Estimates for ideal, clean interfaces

[ML-estimated r2SCAN+rVV10] cubic VTc(111) on a cubic TmIn₃(111) substrate: W_sep = 3.2 J m-2
[ML-estimated r2SCAN+rVV10] cubic Co₂MnAl(100) on an orthorhombic OsSb₂(010) substrate (remark: this method failed a lab check: work of separation): W_sep = 2.6 J m-2
[ML-estimated r2SCAN+rVV10] cubic YNiBi(100) on a cubic Li₃Sb(100) substrate: W_sep = 1.6 J m-2
[ML-estimated r2SCAN+rVV10] tetragonal GeO₂(100) on an orthorhombic BaZnF₄(010) substrate: W_sep = 0.8 J m-2
[ML-estimated r2SCAN+rVV10] cubic TbHg(100) on a cubic Cu₃VS₄(100) substrate (remark: this method failed a lab check: work of separation): W_sep = 2.5 J m-2
[ML-estimated r2SCAN+rVV10] cubic HoRh(100) on a tetragonal BaHCl(001) substrate (remark: this method failed a lab check: work of separation): W_sep = 0.7 J m-2
[ML-estimated r2SCAN+rVV10] cubic PrPt₂(110) on a tetragonal PbTiO₃(100) substrate (remark: this method failed a lab check: work of separation): W_sep = 2 J m-2
[ML-estimated r2SCAN+rVV10] cubic Cu(111) on a cubic ZrRu(100) substrate: W_sep = 3.5 J m-2
[ML-estimated r2SCAN+rVV10] tetragonal IrO₂(110) on a tetragonal Ti₄O₅(001) substrate: W_sep = 4.5 J m-2
[ML-estimated r2SCAN+rVV10] cubic Pt(100) on a cubic PtAs₂(100) substrate (remark: this method failed a lab check: work of separation): W_sep = 3.1 J m-2
[ML-estimated r2SCAN+rVV10] orthorhombic IrSi(010) on a cubic Pb(110) substrate: W_sep = 1.8 J m-2
[ML-estimated r2SCAN+rVV10] orthorhombic RuAl₂(001) on an orthorhombic Sr₂PdO₃(001) substrate: W_sep = 0.9 J m-2
[ML-estimated r2SCAN+rVV10] hexagonal MoP(0001) on a hexagonal YCo₅(0001) substrate: W_sep = 4.7 J m-2
[ML-estimated r2SCAN+rVV10] hexagonal YbSi₂(11-21) on a tetragonal TiAl(110) substrate: W_sep = 2.7 J m-2
[ML-estimated r2SCAN+rVV10] cubic Yb(100) on a tetragonal WSi₂(110) substrate: W_sep = 2.6 J m-2
[ML-estimated r2SCAN+rVV10] orthorhombic CaAg(010) on a hexagonal LaGa₂(10-11) substrate: W_sep = 1.5 J m-2
[ML-estimated r2SCAN+rVV10] orthorhombic Cu₃Sn(100) on a cubic Fe(110) substrate: W_sep = 3.5 J m-2
[ML-estimated r2SCAN+rVV10] orthorhombic ZrSi₂(010) on a cubic Ge(110) substrate (remark: this method failed a lab check: work of separation): W_sep = 2.5 J m-2
[ML-estimated r2SCAN+rVV10] cubic La(111) on a rhombohedral Ni₃S₂(01-12) substrate: W_sep = 3.1 J m-2
[ML-estimated r2SCAN+rVV10] rhombohedral KNdS₂(0001) on a SnSe(100) (Pnma) substrate: W_sep = 0.3 J m-2
[ML-estimated r2SCAN+rVV10] P42/mnm MoO2(100) on R-3c GaF3(0001) (remark: this method failed a lab check: work of separation): W_sep = 1.4 J m-2
[ML-estimated r2SCAN+rVV10] cubic ScS(100) on a hexagonal Nb₄AlC₃(0001) substrate: W_sep = 2.3 J m-2
[ML-estimated r2SCAN+rVV10] Pnma Co2Si(001) on Fm-3m LiI(100) (remark: this method failed a lab check: work of separation): W_sep = 0.6 J m-2
[ML-estimated r2SCAN+rVV10] tetragonal BaTiO₃(110) on a cubic K₂Te(111) substrate: W_sep = 0.3 J m-2